Ti₇Se₁₂ (P3̄1m)
functional: ML-r²SCAN
interband contribution to ε2 at 3 eV: 7.39

YPt₃B₄ (P6₃/m)
functional: ML-r²SCAN
average speed of sound: 2.48 km/s